Formula; Theory; Remark; Result
cubic K2O(110) covered by rhombohedral InF3(01-12); ML-r²SCAN+rVV10 with HSE06 band edges; -; Ev(InF3) - Ev(K2O) -5.6 eV
R-3c InBO3(10-14) on Pa-3 MgTe2(100); ML-r²SCAN+rVV10 with HSE06 band edges; -; Ev(InBO3) - Ev(MgTe2) -3.2 eV
cubic GaN(110) covered by cubic Na2S(111); ML-r²SCAN+rVV10 with HSE06 band edges; -; Ev(Na2S) - Ev(GaN) -0.3 eV
Ibam SiSe2(110) on P21/m ZrS3(001); ML-r²SCAN+rVV10 with HSE06 band edges; -; Ev(SiSe2) - Ev(ZrS3) 0.5 eV
cubic C(100) covered by monoclinic La2Si2O7(011); ML-r²SCAN+rVV10 with HSE06 band edges; -; Ev(La2Si2O7) - Ev(C) -1.0 eV
trigonal SrSb2O6(10-12) covered by rhombohedral GeSb2Te4(0001); ML-r²SCAN+rVV10 with HSE06 band edges; -; Ev(GeSb2Te4) - Ev(SrSb2O6) 3.5 eV
zinc-blende ZnTe(100) covered by cubic PbTe(100), fit 2; ML-r²SCAN+rVV10 with HSE06 band edges; -; Ev(PbTe) - Ev(ZnTe) -0.2 eV
hexagonal MoTe2(0001) covered by orthorhombic As2O5(110); ML-r²SCAN+rVV10 with HSE06 band edges; -; Ev(As2O5) - Ev(MoTe2) -2.8 eV
I4/mcm TlSe(211) on P42/mnm MgF2(110); ML-r²SCAN+rVV10 with HSE06 band edges; -; Ev(TlSe) - Ev(MgF2) 6.1 eV
tetragonal SnF4(001) covered by rhombohedral Sb2Te3(0001); ML-r²SCAN+rVV10 with HSE06 band edges; -; Ev(Sb2Te3) - Ev(SnF4) 5.5 eV
cubic BAs(110) covered by C-type Pr2O3(110); ML-r²SCAN+rVV10 with HSE06 band edges; 4f levels left out; Ev(Pr2O3) - Ev(BAs) -2.3 eV
zircon-type ZrSiO4(100) covered by tetragonal CdSnP2(101); ML-r²SCAN+rVV10 with HSE06 band edges; -; Ev(CdSnP2) - Ev(ZrSiO4) 3.9 eV
trigonal SiO2(10-10) covered by cubic Gd2O3(110), fit 2; ML-r²SCAN+rVV10 with HSE06 band edges; 4f levels left out; Ev(Gd2O3) - Ev(SiO2) 1.1 eV
zinc-blende ZnTe(110) covered by rhombohedral RhF3(0001); ML-r²SCAN+rVV10 with HSE06 band edges; -; Ev(RhF3) - Ev(ZnTe) -1.6 eV
cubic Ge(100) covered by rhombohedral BiI3(0001), fit 2; ML-r²SCAN+rVV10 with HSE06 band edges; -; Ev(BiI3) - Ev(Ge) -2.3 eV
tetragonal CuAlS2(101) covered by rhombohedral Sr2NI(10-11); ML-r²SCAN+rVV10 with HSE06 band edges; -; Ev(Sr2NI) - Ev(CuAlS2) 1.1 eV
orthorhombic Sn2S3(001) covered by tetragonal PrSF(001); ML-r²SCAN+rVV10 with HSE06 band edges; 4f levels left out; Ev(PrSF) - Ev(Sn2S3) -1.3 eV
hexagonal BaNiO3(10-10) covered by orthorhombic Sc2S3(001); ML-r²SCAN+rVV10 with HSE06 band edges; -; Ev(Sc2S3) - Ev(BaNiO3) 1.9 eV
trigonal CaMg2N2(0001) covered by cubic SnTe(100), fit 2; ML-r²SCAN+rVV10 with HSE06 band edges; -; Ev(SnTe) - Ev(CaMg2N2) 0.8 eV
cubic Y2O3(110) covered by tetragonal BiOI(001); ML-r²SCAN+rVV10 with HSE06 band edges; -; Ev(BiOI) - Ev(Y2O3) -0.7 eV
cubic InP(110) covered by cubic KCl(100); ML-r²SCAN+rVV10 with HSE06 band edges; -; Ev(KCl) - Ev(InP) -2.9 eV
α-Zn2SiO4(12-3-1) covered by hexagonal GaS(0001), fit 2; ML-r²SCAN+rVV10 with HSE06 band edges; -; Ev(GaS) - Ev(Zn2SiO4) 1.7 eV
tetragonal CuGaSe2(101) covered by perovskite YScO3(001); ML-r²SCAN+rVV10 with HSE06 band edges; -; Ev(YScO3) - Ev(CuGaSe2) -2.3 eV
Cmce P(010) on C2/c ZrMo2O8(20-1); ML-r²SCAN+rVV10 with HSE06 band edges; -; Ev(P) - Ev(ZrMo2O8) 4.0 eV
Pnma CaTiO3(001) on Fm-3m TmN(100); ML-r²SCAN+rVV10 with HSE06 band edges; 4f levels left out; Ev(CaTiO3) - Ev(TmN) -3.0 eV
cubic AlP(110) covered by cubic CsBr(110); ML-r²SCAN+rVV10 with HSE06 band edges; -; Ev(CsBr) - Ev(AlP) -1.7 eV
R-3 ScCl3(0001) on Cmcm InVO4(010), fit 2; ML-r²SCAN+rVV10 with HSE06 band edges; -; Ev(ScCl3) - Ev(InVO4) 1.1 eV
cubic BaS(100) covered by cubic CdTe(100); ML-r²SCAN+rVV10 with HSE06 band edges; -; Ev(CdTe) - Ev(BaS) 1.2 eV
monoclinic La2Si2O7(001) covered by chalcopyrite MgGeP2(001); ML-r²SCAN+rVV10 with HSE06 band edges; -; Ev(MgGeP2) - Ev(La2Si2O7) 3.2 eV
rhombohedral KTbS2(10-14) covered by orthorhombic LiB3O5(100); ML-r²SCAN+rVV10 with HSE06 band edges; 4f levels left out; Ev(LiB3O5) - Ev(KTbS2) -3.5 eV
Pnma Ca2Ge(011) on P31c Ge3N4(10-10); ML-r²SCAN+rVV10 with HSE06 band edges; -; Ev(Ca2Ge) - Ev(Ge3N4) 2.4 eV
rock-salt KI(100) covered by cubic BaO(100); ML-r²SCAN+rVV10 with HSE06 band edges; -; Ev(BaO) - Ev(KI) 1.2 eV